potassium in rhodium at 400 K by ML-r²SCAN => grain boundary segregation free energy -1.76 eV
single-layer Bi$_2$Se$_3$ on a TaC(100) electrode by ML-r²SCAN+rVV10 => unrelaxed work of separation W$_{sep}$ 0.73 J/m2
AlN(0001) with a ScGa overlayer by ML-r²SCAN => interfacial energy 1.49 J/m2
AgBi$_2$YS$_5$ [#12] by ML-HSE06 => predicted band gap 1.61 eV
CsSc$_4$O$_2$N$_3$ [#166] by ML-HSE06 => ε$_∞$ 5.64
EuYO3 [Pm-3m] by ML-r²SCAN+rVV10 => shear modulus G 66 GPa
Nb$_2$Pd$_3$Se$_8$ [#55], substitutional tungsten impurity at the niobium site (W$_\text{Nb}$) by ML-HSE06 (remark: further charges may be stable) => (+1/0) defect level above the top of the valence band 0.92 eV
Ra$_2$Ti$_6$O$_{13}$ [#12] by ML-r²SCAN+U => bulk modulus K 135 GPa